Calculated results with some random noise added

compound & symmetry & system & theory & remark & result \\
\hline
monoclinic ZrO2 & - & Al_Zr-C_O pair & approximate HSE06 & - & binding energy (positive if they attract) (Al_Zr(-1) + C_O(+2) → Al_Zr–C_O(+1)) 2.06 eV \\
germanium & - & complex of Ga in place of one Ge atom and P replacing a Ge atom & approximate HSE06 & - & binding energy for E_F pinned at the conduction band's bottom 0.08 eV \\
HfZrO4 & Pc & complex of a Mg atom occupying a Hf site and a H atom at an interstitial site, an ordered alloy & approximate HSE06 & - & binding energy (positive if they attract) (Mg_Hf(-2) + H_i(+1) → Mg_Hf–H_i(-1)) 0.64 eV \\
β-Ga2O3 & - & Cl_O-Cl_O complex & approximate HSE06 & - & binding energy (positive if they attract) (Fermi level at mid-gap) -0.16 eV \\
diamond & - & P_C-Sn_C complex & approximate HSE06 & - & binding energy when E_F lies at the valence band's top -2.6 eV \\
θ-Al2O3 & - & nearest-neighbor pair of N in place of one O atom and Mg at an Al site & approximate HSE06 & Mg_Al–N_O(+3) has rearranged away from the named sites; the host may rearrange around Mg_Al–N_O(+3) & binding energy (positive if they attract) (Mg_Al(0) + N_O(+3) → Mg_Al–N_O(+3)) 1.49 eV \\
wurtzite BeO & P63mc & B_Be-H_i pair & approximate HSE06 & B_Be–H_i(-4) may not be converged & charge-conserving binding energy for B_Be(-3) + H_i(-1) → B_Be–H_i(-4) 0.58 eV \\
InGaZnO4 & P2/m & Sn in place of one In atom next to a W atom occupying an In site, an ordered alloy & approximate HSE06 & Sn_In–W_In(+4) may not be converged; W_In(+3) may not be converged & binding energy (positive if they attract) (Sn_In(+1) + W_In(+3) → Sn_In–W_In(+4)) -1.02 eV \\
wurtzite GaN & P63mc & As on N's site next to Cd on Ga's site & approximate HSE06 & As_N–Cd_Ga can rearrange into a lower defect & energy lowering upon pairing, As_N(0) + Cd_Ga(0) → As_N–Cd_Ga(0) 0.93 eV \\
2H-MoS2 & P63/mmc & C_S-V_S complex & approximate HSE06 & - & energy gain upon C_S(-1) + v_S(-1) → C_S–v_S(-2) 0.66 eV \\
c-Si & - & substitutional Ge on the Si site as a nearest neighbour of In substituting for Si & approximate HSE06 & Ge_Si–In_Si(0) may not be converged & binding energy with the Fermi level at the valence band's top 0.05 eV \\
m-HfO2 & - & Mg_Hf-Ti_Hf complex & approximate HSE06 & - & binding energy in the neutral charge state 0.4 eV \\
bulk 2H-WS2 & - & Re_W substitutional defect in the first coordination shell of an interstitial H atom & approximate HSE06 & the donor level of Re_W is probably too deep & binding energy (positive if they attract) (Re_W(+1) + H_i(+1) → Re_W–H_i(+2)) -0.09 eV \\
4H-SiC & P63mc & B on Si's site next to vanadium (V, which isn't a vacancy) on Si's site & approximate hybrid DFT (HSE06) & - & pairing energy for (B_Si-vanadium_Si)′′ formed from B_Si′ + vanadium_Si′ (> 0 is attractive) -0.2 eV \\
rhombohedral LaAlO3 & - & Hf on Al's site next to a vacancy of O & approximate HSE06 & - & binding energy of the +2 complex -0.53 eV \\
β-Si3N4 & - & nearest-neighbour configuration of O occupying one N site and Mg occupying one Si site & approximate HSE06 & the host may rearrange around O_N(0) & binding energy in the neutral charge state 5.29 eV \\
hexagonal La2O3 & P-3m1 & substitutional Zr on the La site immediately neighbouring the N-on-O substitution & approximate HSE06 & the host may rearrange around N_O–Zr_La(+5); N_O–Zr_La(+5) may not be converged; N_O(+4) may not be converged & energy released by the reaction N_O(+4) + Zr_La(+1) → N_O–Zr_La(+5) 0.51 eV \\
alpha-quartz GeO2 & P3121 & Hf_Ge-Hf_Ge complex & approximate HSE06 & - & fixed-charge binding energy for Hf_Ge(0) + Hf_Ge(+1) → Hf_Ge–Hf_Ge(+1) 0.87 eV \\
alpha-quartz SiO2 & P3221 & Sn in place of one Si atom next to an extra, interstitial H atom & approximate HSE06 & - & binding energy (positive if they attract) (Sn_Si(0) + H_i(-1) → Sn_Si–H_i(-1)) 1.38 eV \\
tetragonal SrTiO3 & - & nearest-neighbour configuration of Mg at a site normally held by Ti and Mg on the Ti sublattice & approximate HSE06 & sensitive to the host's soft mode; the perfect host can distort, which the reference lacks; the host may rearrange around Mg_Ti–Mg_Ti(0); the host may rearrange around Mg_Ti(0) & energy released by the reaction Mg_Ti(0) + Mg_Ti(0) → Mg_Ti–Mg_Ti(0) 0.1 eV \\
bixbyite Sc2O3 & - & 1NN complex of the O monovacancy with the Sc monovacancy & approximate HSE06 & - & binding energy (positive if they attract) (Fermi level at the conduction band's bottom) -0.43 eV \\